A fitted model's guesses for possibly hypothetical materials

1. In0.125Al0.875As0.25Sb0.75/GaSb on In0.25Al0.75As(001): ML-HSE06 + spin-orbit coupling (remark: this method failed a lab check) VBO (In$_{0.125}$Al$_{0.875}$As$_{0.25}$Sb$_{0.75}$ − GaSb) -0.57 eV
2. (1 0 $\bar{1}$) monoclinic ZrSe$_{2}$S surface (P2$_{1}$/m): ML-r²SCAN+rVV10 E$_{surf}$ 0.28 J m⁻²
3. film of Al (110) on FeP$_{2}$ (010): ML-r²SCAN+rVV10 with HSE06 band edges (remark: this method failed a lab check) electron Schottky barrier 0.33 eV
4. HfO$_{2}$ covered by IrFe: ML-r2SCAN meta-GGA (remark: a learned potential made the glass; this method failed a lab check) effective work function 4.53 eV
5. monoclinic Na$_{3}$Cd$_{2}$IrO$_{6}$ (C2/m), Na–Ir antisite pair, charge: 0: ML-r2SCAN meta-GGA swap energy ΔE$_{swap}$ for two nearby atoms 2.33 eV
6. orthorhombic Ca$_{2}$In$_{5}$Bi (Pbam): ML-r2SCAN meta-GGA bulk modulus K 41.9 GPa
7. rhombohedral Ga$_{5}$Cu$_{2}$Au$_{7}$ (R$\bar{3}$m): ML-r2SCAN meta-GGA predicted band gap 0.00 eV
8. monoclinic Sc$_{12}$Al$_{3}$Co$_{9}$Ni$_{3}$Ag (C2/m): ML-r2SCAN meta-GGA predicted band gap 0.00 eV
9. tetragonal Na$_{2}$HgGeS$_{4}$ (I$\bar{4}$): ML-r2SCAN meta-GGA heat of formation -0.80 eV atom⁻¹
10. monoclinic Cs$_{10}$TiNiO$_{12}$ (Cc): ML-r2SCAN meta-GGA hole effective mass m$_{h}$* 14.4 m_0
11. a-Sb–P–Se (15 at.% Sb, 77 at.% P and 8 at.% Se): ML-r²SCAN+rVV10 (remark: a learned potential made the glass) formation energy relative to the pure elements 0.07 eV atom⁻¹
12. (1 1 0) tetragonal Rb$_{2}$VCl$_{4}$F surface (P4/mmm), from the bulk band edges: ML-r²SCAN+U VBM depth below vacuum 5.91 eV
13. HfIrZn (Pnma): ML-r2SCAN meta-GGA electrical resistivity at 300 K 34.4 μΩ·cm
14. (0 0 1) tetragonal Sr$_{2}$InSb$_{2}$F surface (P4$_{2}$/mcm): ML-r²SCAN+rVV10 E$_{surf}$ 0.58 J m⁻²
15. orthorhombic Sr$_{3}$AlAs$_{3}$ (Cmce), aluminum-site vacancy: ML-HSE06 hybrid DFT (remark: further charges may be stable) E(+1/0) - E$_{VBM}$ 0.53 eV
16. a-SiC (atomic ratio Si:C = 53:47, 2.449 g/cm3): ML-r2SCAN meta-GGA (remark: a learned potential made the glass) total dielectric constant (electronic + ionic) 13.3
17. R-3m PdCoO2(0001) on F-43m ZnSe(110): ML-r²SCAN+rVV10 with HSE06 band edges (remark: this method failed a lab check) electron Schottky barrier 0.73 eV
18. MgIn on Si(111): ML-r²SCAN with HSE06 band edges (remark: this method failed a lab check) electron Schottky barrier 0.55 eV
19. tetragonal Ba$_{2}$Cu$_{2}$SeSF$_{2}$ (P4mm): ML-r2SCAN meta-GGA (remark: without LO-TO splitting) highest-frequency Γ mode without LO–TO splitting 296 cm-1
20. triclinic Co$_{3}$NbO$_{8}$ (P1): ML-r²SCAN+U bulk modulus K 144 GPa
21. Ca (111)/Gd$_{2}$O$_{3}$ (110) interface: ML-r²SCAN+rVV10 (remark: this method failed a lab check) work of separation 1.31 J m⁻²
22. (1 0 0) orthorhombic Zr$_{4}$FeCu$_{3}$SnIr$_{3}$Rh$_{4}$ surface (Pmmm): ML-r2SCAN meta-GGA E$_{surf}$ 2.08 J m⁻²
23. Zr13Tc2 (I4/m): ML-r2SCAN meta-GGA bulk modulus K 101 GPa
24. rhombohedral Ga$_{2}$SnI$_{6}$ (R3): ML-r²SCAN+rVV10 hole effective mass m$_{h}$* 1.24 m_0
25. a-PAlBO$_{x}$ (P:Al:B = 42:33:25): ML-r²SCAN with HSE06's shift (remark: a learned potential made the glass; this method failed a lab check) predicted Tauc-plot optical bandgap 7.43 eV
26. (0001) hexagonal WReB$_{2}$ surface (P$\bar{6}$m2): ML-r2SCAN meta-GGA E$_{vac}$ − E$_{F}$ 4.75 eV
27. tetragonal Na$_{5}$Pr$_{4}$Ge$_{4}$O$_{16}$F (I$\bar{4}$): ML-r2SCAN meta-GGA ε$_{∞}$ 3.18
28. ($\bar{1}$ 1 1) triclinic VTe$_{4}$O$_{12}$ surface (P1), from the bulk band edges: ML-HSE06 hybrid DFT VBM depth below vacuum 7.70 eV
29. film of InTe (100) on B (01$\bar{1}$2): ML-r²SCAN+rVV10 with HSE06 band edges (remark: this method failed a lab check) electron Schottky barrier 1.49 eV
30. (0 1 0) orthorhombic EuIrSn$_{2}$ surface (Cmcm): ML-RPBE ΔE_H (RPBE) -0.04 eV
31. a-Ga–Te–S (7 at.% Ga, 19 at.% Te and 74 at.% S): ML-r²SCAN+rVV10 (remark: a learned potential made the glass) E-modulus 15.3 GPa
32. Ge/GaAs0.3125P0.4375Sb0.25 on Si0.75Ge0.25(001): ML-HSE06 + spin-orbit coupling (remark: this method failed a lab check) VBO (Ge − GaAs$_{0.3125}$P$_{0.4375}$Sb$_{0.25}$) 0.39 eV